# Surrogate-model predictions for materials that may not exist (not first-principles results)

When Ho4 O30 Sn13 (Imma) is calculated with ML-r²SCAN, the bulk over shear modulus is 2.24.
When amorphous Ta86Al14 oxide is calculated with ML-r²SCAN with HSE06's shift (remark: a learned potential made the glass; this method failed a lab check), the refractive index at 633 nm is 2.036.